Surrogate-model predictions for possibly hypothetical materials:

ML-r²SCAN+rVV10 with HSE06 band edges run on R-3m Ba3P2O8(0001) on P42/mnm MgF2(101) finished: E_v(Ba3P2O8) - E_v(MgF2) = 5.05 eV
ML-r²SCAN+rVV10 with HSE06 band edges run on Fd-3m Ca2Nb2O7(110) on Fm-3m BaSe(100) finished: E_v(Ca2Nb2O7) - E_v(BaSe) = -1.22 eV
ML-r²SCAN+rVV10 with HSE06 band edges run on P63/mmc MoSe2(0001) on Cmc21 Sr2Nb2O7(010), fit 2 finished: E_v(MoSe2) - E_v(Sr2Nb2O7) = 2.22 eV
ML-r²SCAN+rVV10 with HSE06 band edges run on Sb2S3(100)/ZnSiO3(110) heterojunction finished: E_v(Sb2S3) - E_v(ZnSiO3) = 2.54 eV
ML-r²SCAN+rVV10 with HSE06 band edges run on P-6m2 InSe(0001) on P312 SrGeTeO6(0001) finished: E_v(InSe) - E_v(SrGeTeO6) = 0.50 eV
ML-r²SCAN+rVV10 with HSE06 band edges run on GdAlO3(001)/hexagonal MoTe2(0001) heterojunction (remark: 4f levels left out) finished: E_v(GdAlO3) - E_v(MoTe2) = -2.29 eV
ML-r²SCAN+rVV10 with HSE06 band edges run on RbLaS2(10-14)/YInO3(10-10) heterojunction finished: E_v(RbLaS2) - E_v(YInO3) = 1.23 eV
ML-r²SCAN+rVV10 with HSE06 band edges run on Pmc21 AlGaN2(110) [wurtzite (10-10)] on P21/c As2Se3(010) finished: E_v(AlGaN2) - E_v(As2Se3) = -1.13 eV
ML-r²SCAN+rVV10 with HSE06 band edges run on HfS2(0001)/orthorhombic CsPbBr3(010) heterojunction finished: E_v(HfS2) - E_v(CsPbBr3) = -1.26 eV
ML-r²SCAN+rVV10 with HSE06 band edges run on ZnO(11-20)/BaSnO3(110) heterojunction finished: E_v(ZnO) - E_v(BaSnO3) = 0.67 eV
ML-r²SCAN+rVV10 with HSE06 band edges run on F-43m GaN(100) on R-3m TlErS2(0001) (remark: 4f levels left out) finished: E_v(GaN) - E_v(TlErS2) = -1.54 eV
ML-r²SCAN+rVV10 with HSE06 band edges run on CaMg2Sb2(0001)/PbS(100) heterojunction finished: E_v(CaMg2Sb2) - E_v(PbS) = 0.58 eV
ML-r²SCAN+rVV10 with HSE06 band edges run on BiOBr(001)/Cu2CdGeTe4(001) heterojunction finished: E_v(BiOBr) - E_v(Cu2CdGeTe4) = -3.00 eV
ML-r²SCAN+rVV10 with HSE06 band edges run on Te2O5(001)/MgSb2O6(100) heterojunction finished: E_v(Te2O5) - E_v(MgSb2O6) = 0.38 eV
ML-r²SCAN+rVV10 with HSE06 band edges run on Y2Si2O7(110)/MoSe2(0001) heterojunction finished: E_v(Y2Si2O7) - E_v(MoSe2) = -2.32 eV
ML-r²SCAN+rVV10 with HSE06 band edges run on AlP(110)/ThO2(110) heterojunction finished: E_v(AlP) - E_v(ThO2) = 3.19 eV
ML-r²SCAN+rVV10 with HSE06 band edges run on I-42m Cu2CdSnTe4(001) on P63mc ZnS(10-10) finished: E_v(Cu2CdSnTe4) - E_v(ZnS) = 1.43 eV
ML-r²SCAN+rVV10 with HSE06 band edges run on P4/nmm LaCuOS(102) on R-3 CrGeTe3(0001) finished: E_v(LaCuOS) - E_v(CrGeTe3) = 0.05 eV
ML-r²SCAN+rVV10 with HSE06 band edges run on Pmn21 Ag3PS4(100) on P42/mnm MgSb2O6(101) finished: E_v(Ag3PS4) - E_v(MgSb2O6) = 2.10 eV
ML-r²SCAN+rVV10 with HSE06 band edges run on R-3m NaErS2(10-11) on Pn-3m SiC2N4(110) (remark: 4f levels left out) finished: E_v(NaErS2) - E_v(SiC2N4) = 1.16 eV
ML-r²SCAN+rVV10 with HSE06 band edges run on RuP2(010)/RuSb2(110) heterojunction finished: E_v(RuP2) - E_v(RuSb2) = -0.46 eV
ML-r²SCAN+rVV10 with HSE06 band edges run on cubic CdS(110)/RbO(011) heterojunction finished: E_v(CdS) - E_v(RbO) = -1.72 eV
ML-r²SCAN+rVV10 with HSE06 band edges run on CdF2(111)/PbS(110) heterojunction finished: E_v(CdF2) - E_v(PbS) = -4.62 eV
ML-r²SCAN+rVV10 with HSE06 band edges run on Pnma Sb2S3(100) on I4/mmm Ca2ZnN2(001) finished: E_v(Sb2S3) - E_v(Ca2ZnN2) = -1.39 eV
ML-r²SCAN+rVV10 with HSE06 band edges run on SrAl4O7(001)/hexagonal CdSe(11-20) heterojunction finished: E_v(SrAl4O7) - E_v(CdSe) = -1.56 eV
ML-r²SCAN+rVV10 with HSE06 band edges run on Cc Cu2GeSe3(010) on F-43m AlP(110) finished: E_v(Cu2GeSe3) - E_v(AlP) = 1.19 eV
ML-r²SCAN+rVV10 with HSE06 band edges run on MgSe(100)/TiO2(101) [P4_2/mnm] heterojunction finished: E_v(MgSe) - E_v(TiO2) = 1.91 eV
ML-r²SCAN+rVV10 with HSE06 band edges run on R-3c Ga2O3(01-12) on P-3m1 La2O3(0001) finished: E_v(Ga2O3) - E_v(La2O3) = -0.76 eV
ML-r²SCAN+rVV10 with HSE06 band edges run on AgAlTe2(101)/LaN(100) heterojunction finished: E_v(AgAlTe2) - E_v(LaN) = -0.37 eV
ML-r²SCAN+rVV10 with HSE06 band edges run on C2/c BiVO4(010) on P2/c ScNbO4(11-1) finished: E_v(BiVO4) - E_v(ScNbO4) = 0.58 eV
ML-r²SCAN+rVV10 with HSE06 band edges run on TlAlF4(001)/PbSe(110) heterojunction finished: E_v(TlAlF4) - E_v(PbSe) = -2.54 eV
ML-r²SCAN+rVV10 with HSE06 band edges run on tetragonal ZrO2(100)/ZnP2(001) heterojunction, lattice match 2 finished: E_v(ZrO2) - E_v(ZnP2) = -2.81 eV